Formula; Symmetry; System; Functional; Surface energy γ [J/m2]
Li2In2HfS6(010) surface; Cc, No. 9; -; ML-r²SCAN+rVV10; 0.65
YZrSe2; I41/amd; (101) surface; ML-r²SCAN; 0.60
Zr3PtC; Cmcm; (011) surface; ML-r²SCAN; 1.97
IrB6O12; R-3; (02-21) surface; ML-r²SCAN+rVV10; 0.62